Rough figures, taken from calculations and perturbed at random

* low quartz (SiO2), As substituting for Si immediately neighbouring a single O interstitial: approximate HSE06 fixed-charge binding energy (q = -1) 3.8 eV
* 4H-SiC, substitutional O on the C site with a vacancy left by a missing Si atom as its nearest neighbour: approximate HSE06 E(+1/0) − E_VBM 1.09 eV
* rutile SnO2, Zn on Sn's site next to interstitial H: approximate HSE06 E_B (neutral) 2.79 eV
* alpha-quartz GeO2 [P3121], complex of an empty Ge lattice site and Hf substituting for Ge at nearest-neighbour separation: approximate HSE06 location of ε(0/-1) above the valence band edge 2.75 eV
* cubic CdTe, chlorine substituting for tellurium paired with phosphorus at a tellurium site: approximate HSE06 pair binding energy (Cl_Te(+1) + P_Te(-1) → Cl_Te–P_Te(0)) 0.47 eV
* bulk hexagonal BN, Zr_i with charge +2, unpaired electrons: 2: approximate HSE06 rate-limiting migration barrier (within the (0 0 1) plane) 0.84 eV
* baddeleyite (ZrO2), Mg on the Zr sublattice immediately neighbouring La occupying one Zr site: approximate HSE06 (remark: the host may rearrange around La_Zr–Mg_Zr(-1)) position of the -1/-3 level above the VBM 1.79 eV
* Al2O3, interstitially diffusing Mg in the +2 charge state, corundum: approximate HSE06 energy barrier for diffusion (excluding formation) (in all three dimensions) 2.44 eV
* diamond cubic Si [Fd-3m], nearest-neighbour configuration of substitutional Au on the Si site and the Mn_i defect: approximate HSE06 stabilization energy of the pair in Au_Si(-1) + Mn_i(+1) → Au_Si–Mn_i(0) 1.31 eV
* monoclinic HfO2, complex of a Zr_Hf substitution and a missing O atom: approximate HSE06 binding energy (positive if they attract) (Zr_Hf(0) + v_O(+2) → Zr_Hf–v_O(+2)) -0.08 eV
* zinc-blende GaAs, nearest-neighbor pair of a gallium vacancy and arsenic at a gallium site: approximate HSE06 (remark: As_Ga–v_Ga can rearrange into a lower defect; v_Ga can rearrange into a lower defect) charge-neutral pair binding energy 1.91 eV
* cubic Sc2O3 [Ia-3], vacancy of O next to a vacancy of O: approximate HSE06 thermodynamic 0/-1 level above the valence band 5.17 eV
* TiO2 [P42/mnm], -4 state of Zr(Ti) diffusing via V(Ti), rutile: approximate HSE06 diffusion barrier (along [0 0 1]) 2.25 eV
* W, Ag on the W site paired with a W vacancy, bcc: approximate r2SCAN rate-limiting migration barrier (in all three dimensions) 1.36 eV
* gallium monophosphide (GaP), migration of the vanadium interstitial, doubly positive, unpaired electrons: 3: approximate HSE06 migration barrier for 3D diffusion 1.79 eV
* zinc-blende ZnSe, In at a site normally held by Zn and substitutional N on the Se site side by side: approximate HSE06 binding energy associated with In_Zn(+1) + N_Se(-1) → In_Zn–N_Se(0) 0.52 eV